All results below come from a machine-learned surrogate that estimates what the named method would give; none is a calculation or measurement. Some random noise has been added.

System: the Ru interstitial attached to the vacancy-dopant cluster Zn4V in diamond-cubic germanium (Fd-3m) (remark: all defects neutral); functional: ML-predicted HSE06; interstitial trapping energy: 2.3 eV.
The value we adopt for the ML-predicted HSE06 binding energy for neutral defects (> 0 is attractive) of vanadium on Si's site next to Zr on Ge's site in zinc-blende SiGe (F-43m, an ordered alloy) is 2.0 eV.
In ML-predicted HSE06, the incremental binding energy (separate cluster and interstitial minus the combined complex, all neutral) associated with diamond-cubic Ge (Fd-3m) containing Hf at an interstitial site attached to the dopant-decorated vacancy NV is about 5.1 eV.
If ML-predicted HSE06 is used for the complex formed by a substitutional silver impurity and an interstitial zinc atom (Ag_{Ge}–Zn_{i}) in Ge, the resulting binding energy (positive if they attract) (between neutral defects) is about 1.5 eV.
Based on ML-predicted HSE06, the complex binding energy (positive means attraction) for neutral pair from neutral constituents for Al on Si's site next to Mn on Si's site in zinc-blende SiGe (F-43m, an ordered alloy) is estimated at 0.5 eV.
For a system consisting of a pair made of a bromine substitutional and a strontium substitutional in Ge, the ML-predicted HSE06 complex binding energy (isolated defects minus complex) for neutral defects is 2.92 eV.
[ML-predicted HSE06] The interstitial-to-cluster binding energy for the defect in diamond-cubic Ge (Fd-3m, cubic) made by adding an interstitial Cu atom to a vacant site bordered by four Be in substitutional positions (remark: all defects neutral) is about 1.8 eV.
Note on the Ta-Zr pair (Ta_Ge–Zrᵢ) in germanium (Ge): pairing energy (energy released on pairing) for neutral pair from neutral constituents with ML-predicted HSE06 is about 1.6 eV.
Our ML-predicted HSE06 estimate of the vacancy-dopant cluster binding energy (amount by which the neutral cluster lies below all its isolated neutral parts) for a vacant site bordered by one As and three Se in substitutional positions in diamond cubic Si is 9.7 eV.
Q: What is the ML-predicted HSE06 pair binding energy for neutral defects (> 0 is attractive) for Cu on Ge's site next to La on Ge's site in zinc-blende SiGe (F-43m, an ordered alloy)? A: 1.6 eV.
Note that the ML-predicted HSE06 interstitial trapping energy for the defect in α-germanium made by adding Pd at an interstitial site to a dopant-vacancy complex of composition S2V (remark: all defects neutral) is 2.3 eV.
